Surrogate-model predictions

ZrO2 (P21/c), Pd migration by the interstitial mechanism, monoclinic, charge +3 by ML-predicted r2SCAN → migration barrier 3.38 eV